Estimated by a model fitted to DFT

1. 2H-MoS₂, complex of a Cl dopant on a S site and a Hf dopant on a Mo site: ML-DFT-HSE06 Eb (neutral pair from neutral constituents, isolated defects minus complex) 1.68 eV
2. diamond-cubic Ge, complex of a substitutional As atom and an interstitial Cr atom: surrogate DFT-HSE06 Eb ((As_Ge–Crᵢ)⁰ from As_Ge⁺¹ + Crᵢ⁰ + e⁻, isolated defects minus complex) 0.26 eV
3. α-quartz SiO₂ in P3₂21, complex of a C dopant on an O site and an Y dopant on a Si site: ML-predicted DFT-HSE06 Eb (Fermi level at the conduction band minimum, isolated defects minus complex) -1.16 eV
4. rhombohedral LaAlO₃ in R-3c, complex of a Ni dopant on an Al site and an interstitial Co atom: ML-predicted DFT-HSE06 Eb (Fermi level in the middle of the gap, isolated defects minus complex) 0.69 eV